Machine-learning estimates for known or invented materials:

| crystal | space group | system | functional | remark | result |
|---|---|---|---|---|---|
| Pu₂HfPd₁₇Rh₂ | P-1, no. 2 | (02-3)-oriented surface | ML-r²SCAN | - | work function φ 4.54 eV |
| Ir₃Cu₅ | P4₁32, no. 213 | - | ML-r²SCAN | - | predicted energy band gap 0.00 eV |
| LiGaTi₂O₆ | Cm, no. 8 | - | ML-r²SCAN | - | bulk modulus B 149 GPa |
| LiHoS₂ | R-3m, no. 166 | at 300 K | ML-r²SCAN+rVV10 | - | monoisotopic lattice thermal conductivity 3.10 W/m-K |
| BaCa₂Zr₂O₇ | P4₂/mnm, no. 136 | (301)-oriented surface | ML-r²SCAN | - | E_vac − E_VBM 4.68 eV |
| Sc₅SnS₄ | I4/m, no. 87 | - | ML-r²SCAN+D4 | - | shear modulus 55 GPa |
| amorphous Se-S-Sb-Si (26 at.% S, 23 at.% Sb and 12 at.% Si, balance Se) | - | - | ML-r²SCAN+D3 | a learned potential made the glass | per-atom formation energy -0.31 eV atom⁻¹ |
| Zn₀.₁₂₅Cd₀.₈₁₂₅Mg₀.₀₆₂₅Te–HgMgTe (56.25% Hg) heterointerface (substrate: MgS₀.₀₆₂₅Te₀.₉₃₇₅(001)) | - | - | ML-HSE06 with spin–orbit coupling | this method failed a lab check | conduction band discontinuity ΔEc (positive if higher in Hg₀.₅₆₂₅Mg₀.₄₃₇₅Te) -0.40 eV |